Estimates for ideal, clean interfaces

YZn (100) (Pm-3m)/TaP (103) (I41md) junction / estimated r²SCAN+rVV10 / interface separation energy: 3.1 J m-2
Pnma NiSi(111) on Fm-3m Ag(100) / estimated r²SCAN+rVV10 / interface separation energy: 2.41 J m-2
Im-3m Li(110) on Fddd TiGe2(001) / estimated r²SCAN+rVV10 / interface separation energy: 1.68 J m-2
MnPd (110) (P4/mmm)/Tb (0001) (P63/mmc) junction / estimated r²SCAN+rVV10 / interface separation energy: 3.34 J m-2
Pt3Si (10-1) (C2/m)/CuS2 (100) (Pa-3) junction / estimated r²SCAN+rVV10 / interface separation energy: 1.21 J m-2
I4/mmm NbGa3(112) on Pnma CaMnO3(010) / estimated r²SCAN+rVV10 (remark: this method failed a lab check: work of separation) / interface separation energy: 2.52 J m-2
La (111) deposited on tugarinovite-structured WO2 (100) / estimated r²SCAN+rVV10 (remark: this method has passed no lab check, and failed one on pairs that react) / work of interfacial separation per unit area: 2.24 J m-2
CrB4 (101) (Pnnm)/LaZn (110) (Pm-3m) junction / estimated r²SCAN+rVV10 / interface separation energy: 2.8 J m-2
Fm-3m Co2MnGe(100) on Fm-3m Ir(111) / estimated r²SCAN+rVV10 / interface separation energy: 5.21 J m-2
CoAl(110) on MgB2(10−11) (aluminium diboride structure) / estimated r²SCAN+rVV10 (remark: this method has passed no lab check, and failed one on pairs that react) / work of interfacial separation per unit area: 3.32 J m-2
Cmcm ScSi(111) on Cmcm BaPdS2(010) / estimated r²SCAN+rVV10 (remark: this method failed a lab check: work of separation) / interface separation energy: 0.99 J m-2
P213 ZrOS(100) on Pm-3m RbAu(100) / estimated r²SCAN+rVV10 / interface separation energy: 1.44 J m-2
Cu3Au (111) deposited on SrO-terminated cubic perovskite-structured SrTiO3 (001) / estimated r²SCAN+rVV10 (remark: this method failed a lab check: a work of adhesion's change between two substrates) / work of interfacial separation per unit area: 0.82 J m-2
I41/amd Mo2N(101) on P63/mmc NbSe2(0001) / estimated r²SCAN+rVV10 / interface separation energy: 2.43 J m-2
AuSn (10-10) (P63/mmc)/NbB2 (10-11) (P6/mmm) junction / estimated r²SCAN+rVV10 / interface separation energy: 1.5 J m-2
Ni2Ge (001) (Pnma)/NbC (100) (Fm-3m) junction / estimated r²SCAN+rVV10 / interface separation energy: 2.99 J m-2
Pm-3m TmIn3(100) on P63/mcm Nb5N6(10-10) / estimated r²SCAN+rVV10 / interface separation energy: 2.98 J m-2
AlInAs2 (112) (P-4m2) [zincblende (110)]/ThO2 (110) (Fm-3m) junction / estimated r²SCAN+rVV10 / interface separation energy: 1.38 J m-2
V8N (100) (P42/mnm)/KSmS2 (10-14) (R-3m) junction / estimated r²SCAN+rVV10 (remark: this method failed a lab check: work of separation) / interface separation energy: 1.91 J m-2
CaH2 (001) (Pnma)/Na2PtO2 (011) (Immm) junction / estimated r²SCAN+rVV10 / interface separation energy: 0.56 J m-2
Ag (110) (Fm-3m)/Ge (110) (Fd-3m) junction / estimated r²SCAN+rVV10 (remark: this method failed a lab check: work of separation) / interface separation energy: 1.64 J m-2
LaRh (010) (Cmcm)/PdCu3 (100) (Pm-3m) junction / estimated r²SCAN+rVV10 / interface separation energy: 2.52 J m-2
CaPtF6 (01-12) (R-3)/Mg2NF (101) (I41/amd) junction / estimated r²SCAN+rVV10 / interface separation energy: 1.05 J m-2
Er (0001) (P63/mmc)/TmTl (111) (Pm-3m) junction / estimated r²SCAN+rVV10 / interface separation energy: 2.36 J m-2